the a-SiO₂/a-HfO₂ interface with Gd–Sr oxide interlayer (cation ratio 75:25) was studied in ML-r²SCAN (remark: a learned potential made the glass; this method failed a lab check; the HfO2 is largely crystalline), where its threshold voltage shift equals -0.671 V.
P4/mmm CuAu(110) on P-1 CaGe2O5(010) was studied in ML-r²SCAN+rVV10 (remark: this method failed a lab check), where its work per unit area to separate the interface into two free surfaces equals 0.89 J m⁻².
Within ML-r²SCAN+rVV10, CdICl (space group P2) (T/K = 300) is found to have a lattice thermal conductivity without isotope scattering of 0.70 W/(m K).
Within ML-r²SCAN with HSE06 band edges, substitutional aluminum on the zirconium site in CaZrN₂ (space group I4₁/amd) (remark: further charges may be stable) is found to have a (0/-) charge transition level above the VBM of 0.05 eV.
iridium (001) deposited on strontium fluoride (110) (fluorite structure) was studied in ML-r²SCAN+rVV10 with HSE06 band edges, where its n-type SBH equals 4.50 eV.
Within ML-r²SCAN+rVV10, amorphous Hf46Ta22La21Ti11 oxide (remark: a learned potential made the glass) is found to have an energy of formation of -3.56 eV atom⁻¹.
melt-quenched amorphous tantalum tellurium oxide (Ta₀.₇₃Te₀.₂₇O₂.₃₆₅) was studied in ML-r²SCAN (remark: a learned potential made the glass), where its zero-frequency dielectric constant equals 20.0.
In0.8125Al0.1875As0.5P0.5/AlAs0.8125Sb0.1875 on GaSb(001) was studied in ML-HSE06 + spin-orbit coupling (remark: this method failed a lab check), where its CBM of AlAs₀.₈₁₂₅Sb₀.₁₈₇₅ relative to In₀.₈₁₂₅Al₀.₁₈₇₅As₀.₅P₀.₅ equals 0.40 eV.
Within ML-r²SCAN, Sc₄CP (space group C2/c) is found to have a Drude plasma energy ħΩ_p of 1.84 eV.
Within ML-RPBE, the (111) surface of CaLaCuZn (space group F4̄3m) is found to have an adsorption energy of CO calculated with the RPBE functional of -1.32 eV.
Ba₃Ge₆O₉N₄ (space group P3) was studied in ML-r²SCAN, where its high-frequency dielectric constant ε∞ equals 3.43.
ZrSn₃Bi₂Au₇ (space group Cmmm) was studied in ML-r²SCAN+rVV10, where its K0 equals 98 GPa.